crystalline W3Rh in contact with amorphous HfSiO4, with 7 O/nm² at the interface
functional: ML-r2SCAN
remark: a learned potential made the glass; this method failed a lab check
Φ_m,eff: 5.16 eV